Properties predicted by machine learning for materials that may not exist (not first-principles results).

Task: estimate the ML-r2SCAN result for Ga3Mg on amorphous Al2O3 (remark: a learned potential made the glass).
Answer: unrelaxed W_sep 1.4 J m⁻²

Q: What does ML-r2SCAN give for Re3Lu on amorphous Al2O3 with 7 O/nm² between them (remark: a learned potential made the glass)?
A: The unrelaxed W_sep is 3.0 J m⁻².

Task: estimate the ML-r2SCAN result for Ni3Mo on amorphous ZrO2 (remark: a learned potential made the glass).
Answer: unrelaxed W_sep 2.1 J m⁻²

Q: What does ML-r2SCAN give for CaRu in contact with HfO2, interfacial oxygen 7 nm⁻² (remark: a learned potential made the glass)?
A: The unrelaxed W_sep is 3.0 J m⁻².

Task: estimate the ML-r2SCAN result for crystalline Pd3RuC4 in contact with ZrO2, interfacial oxygen 7 nm⁻² (remark: a learned potential made the glass).
Answer: unrelaxed W_sep 2.7 J m⁻²

Q: What does ML-r2SCAN give for IrRu in contact with ZrO2, interfacial oxygen 4.5 nm⁻² (remark: a learned potential made the glass)?
A: The unrelaxed W_sep is 2.2 J m⁻².

Task: estimate the ML-r2SCAN result for crystalline MoBiN2 in contact with HfO2 (remark: a learned potential made the glass).
Answer: unrelaxed W_sep 1.3 J m⁻²

Q: What does ML-r2SCAN give for crystalline Ru3Hf in contact with HfSiO4 (remark: a learned potential made the glass)?
A: The unrelaxed W_sep is 2.2 J m⁻².

Task: estimate the ML-r2SCAN result for crystalline NbTc in contact with Al2O3 (remark: a learned potential made the glass).
Answer: unrelaxed W_sep 2.6 J m⁻²

Q: What does ML-r2SCAN give for crystalline Ta3Ru in contact with HfSiO4, interfacial oxygen 2 nm⁻² (remark: a learned potential made the glass)?
A: The unrelaxed W_sep is 2.1 J m⁻².

Q: What does ML-r2SCAN give for Cr3Hf in contact with Al2O3 (remark: a learned potential made the glass)?
A: The unrelaxed W_sep is 3.1 J m⁻².

Task: estimate the ML-r2SCAN result for crystalline CuMo in contact with ZrO2 (remark: a learned potential made the glass).
Answer: unrelaxed W_sep 2.3 J m⁻²

Q: What does ML-r2SCAN give for Mo3Lu in contact with HfSiO4 (remark: a learned potential made the glass)?
A: The unrelaxed W_sep is 2.3 J m⁻².

Q: What does ML-r2SCAN give for Au3V in contact with ZrO2, interfacial oxygen 4.5 nm⁻² (remark: a learned potential made the glass)?
A: The unrelaxed W_sep is 2.8 J m⁻².

Task: estimate the ML-r2SCAN result for Re3Cr on amorphous HfO2 (remark: a learned potential made the glass).
Answer: unrelaxed W_sep 2.9 J m⁻²

Q: What does ML-r2SCAN give for Ti3Zr in contact with HfO2 (remark: a learned potential made the glass)?
A: The unrelaxed W_sep is 4.1 J m⁻².

Q: What does ML-r2SCAN give for NbFe in contact with ZrO2 (remark: a learned potential made the glass)?
A: The unrelaxed W_sep is 3.3 J m⁻².

Task: estimate the ML-r2SCAN result for crystalline Tl3AgC4 on amorphous HfSiO4 (remark: a learned potential made the glass).
Answer: unrelaxed W_sep 0.7 J m⁻²

Task: estimate the ML-r2SCAN result for crystalline NbAlC2 on amorphous HfO2 with 7 O/nm² between them (remark: a learned potential made the glass).
Answer: unrelaxed W_sep 3.2 J m⁻²

Q: What does ML-r2SCAN give for Zn3Ni in contact with ZrO2 (remark: a learned potential made the glass)?
A: The unrelaxed W_sep is 0.9 J m⁻².

Task: estimate the ML-r2SCAN result for RhZr in contact with Al2O3 (remark: a learned potential made the glass).
Answer: unrelaxed W_sep 2.9 J m⁻²

Task: estimate the ML-r2SCAN result for Ag3Al in contact with HfO2, interfacial oxygen 2 nm⁻² (remark: a learned potential made the glass).
Answer: unrelaxed W_sep 2.6 J m⁻²

Q: What does ML-r2SCAN give for Tc3Si in contact with HfO2 (remark: a learned potential made the glass)?
A: The unrelaxed W_sep is 2.1 J m⁻².

Task: estimate the ML-r2SCAN result for CuY on amorphous HfO2 (remark: a learned potential made the glass).
Answer: unrelaxed W_sep 3.4 J m⁻²

Q: What does ML-r2SCAN give for CoZn in contact with Al2O3 (remark: a learned potential made the glass)?
A: The unrelaxed W_sep is 0.8 J m⁻².

Task: estimate the ML-r2SCAN result for BiCu in contact with ZrO2 (remark: a learned potential made the glass).
Answer: unrelaxed W_sep 0.2 J m⁻²

Q: What does ML-r2SCAN give for In3Al in contact with Al2O3 (remark: a learned potential made the glass)?
A: The unrelaxed W_sep is 0.7 J m⁻².

Q: What does ML-r2SCAN give for La3Sb on amorphous HfO2 (remark: a learned potential made the glass)?
A: The unrelaxed W_sep is 2.9 J m⁻².

Task: estimate the ML-r2SCAN result for crystalline HfTiC2 in contact with ZrO2 (remark: a learned potential made the glass).
Answer: unrelaxed W_sep 2.1 J m⁻²

Task: estimate the ML-r2SCAN result for BePt in contact with HfSiO4 (remark: a learned potential made the glass).
Answer: unrelaxed W_sep 1.7 J m⁻²

Q: What does ML-r2SCAN give for largely disordered Ru3Sr in contact with SiO2 (remark: a learned potential made the glass)?
A: The unrelaxed W_sep is 2.7 J m⁻².

Q: What does ML-r2SCAN give for Al3Y in contact with HfO2 (remark: a learned potential made the glass)?
A: The unrelaxed W_sep is 2.2 J m⁻².